Estimates, from a fitted model

Columns: ML-estimated Debye temperature [kelvins]; ML-estimated thermal conductivity [W/(m K)]
zinc cobalt arsenide (ZnCo2As2), 310 15
CuLaOP, 350 2.9
niobium zirconium antimonide (NbZrSb) (space group F-43m, #216), 280 13
Al-La-Ni compound Al0.27LaNi4.73, 370 26
TlAu2S2 (space group I4/mmm), 120 0.9
YCFe2Mo, 370 6.0
SbSeCr, 250 3.0
barium aluminum indium antimonide (BaAlIn1.99Sb0.01), 220 14
Zr-Ru compound Zr2Ru, 260 19
potassium magnesium germanide (KMgGe) (space group P4/nmm, #129), 270 2.3
V-Al-Pt compound VAlPt2, 270 9
thallium iron telluride (TlFe2Te3), 150 1.8
La0.98Ce0.02Li0.4Te2, 190 2.5
zinc tin antimonide (ZnSn2Sb2), 210 18
Sr3BeAsO6, 430 1.7
Ba6Be2Cu3O11, 330 1.7
scandium titanium sulfide (Sc2TiS4), 410 2.6
SbGeS, 210 2.9
Sr-Mg-Cu compound SrMg2Cu, 250 41
LiZrTe2, 230 8
H2Al2Ru2O, 440 12
Ta-Ru compound Ta0.62Ru1.38, 340 16
Cu4ErI8, 130 0.60
DyPRh (space group Pnma, #62), 300 8
KFeVO4, 350 2.8
TiAs1.185Sb0.395Se0.39, 370 2.4
Ba-Mg-Pt compound BaMg2Pt2, 210 26
Y-Ti-Yb compound YTiYb, 200 6.0
tantalum cobalt germanide (TaCoGe) (space group Ima2, #46), 400 5.5
barium silicide (BaSi3), 340 9
iron silicide (Fe5Si), 440 23
Mo5P1.67B1.33, 480 18